Machine-learning estimates, not calculations

SrHfO3(101) (Pnma)/CaS(100) (Fm-3m) interface; ML-predicted r²SCAN+rVV10; work of separation: 1.77 J/m²
FeNi(101) (P4/mmm)/InAs(111)A (F-43m) interface; ML-predicted r²SCAN+rVV10 (remark: this method failed a lab check: work of separation); work of separation: 2 J/m²